| crystal | functional | band offset CBM(ZrS$_2$) − CBM(CsPbF$_3$) [eV] |
|---|---|---|
| trigonal ZrS$_2$(0001) on top of cubic CsPbF$_3$(100) | ML-r2SCAN+rVV10 with HSE06 band edges | -2.6 |